Machine-learning estimates, not calculations

## Cu3Al(100) on a V(100) substrate
surrogate r2SCAN+rVV10 results
work of separation: 3.26 J/m²

## R-3m Ge4As2Te7(0001) on R-3m SnSb2Te4(0001)
surrogate r2SCAN+rVV10 results
work of separation: 0.33 J/m²